# Learned estimates of DFT results for possibly hypothetical materials (not first-principles results)

We ran ML-DFT-r2SCAN on hexagonal CaCo3B2 (space group P6/mmm, no. 191) and found that its ωp is 3.27 eV.